Estimates, from a fitted model

# ML-estimated band gap [eV]; ML-estimated bulk modulus K [GPa]
Cu3Ta2O8 (P-1, No. 2) = 2.53 90
Co0.04Mg1.96SiO4 = 6.38 150
Pm-3m CsCa0.99Tm0.01I0.6Br2.4 = 6.19 17
Na4.8Ag3.2Ga2O7 = 2.51 58
CdBaGeS4 = 3.31 35
HoGa2Se3 = 1.76 37
In1.59Ga0.41CuS3.5 = 1.58 67
Sr0.3Ca0.7CdSiS4 = 3.39 48
NaAs0.04P0.96F6 = 8.66 10
Ba0.2Sr1.8MgB2O6 = 7.00 100
Na2InGaSe4 = 2.62 30
Li4.76Fe0.24TeO6 = 2.81 90
Cs2Cd3Te3.6S0.4 = 2.40 19
AgGdGeS4 = 2.66 51
As4Gd2S16Sr3 = 2.40 36
Ga1.99Ag0.03Se2.97 = 2.15 45
Na4MgP2 = 1.61 28
CuBi0.9Cr0.1P2Se6 = 1.16 32
Nd1.7Dy0.3CoIrO6 = 0.38 170
La2Tb2Se3Te3 = 0.95 59
P-3m1 Hf0.4Ti0.6Se2 = 0.23 39
Fm-3m Sn0.95In0.032Al0.008Ga0.04Te = 0.27 37
Si0.97Sn0.03Sb = 1.13 36
AgKCs2Cl6 = 1.62 17
Y3AlSnSe7 = 1.84 54
MgLa2CaO5 = 5.20 120
Al0.74Ga0.26N = 5.16 200
AgAl0.48Ga0.52O2 = 2.74 170
Fe3K4O6 = 2.51 56
CsAu0.95Bi0.05 = 1.83 14
FeBi25S39 (I23, No. 197) = 1.09 36
RbTc0.4Cl0.6O4 = 3.53 17